Estimated by a model fitted to DFT

At the ML-estimated r2SCAN level, As(i) in charge state +1 in Al2O3 (θ-phase) shows an energy barrier for diffusion (excluding formation) of 0.41 eV.
At the ML-estimated HSE06 level, a Be_i interstitial beside Ag substituting for Mg in rock-salt MgO (remark: shallow levels aren't counted) shows a (+1/-1) level measured from the valence band maximum of 5.83 eV.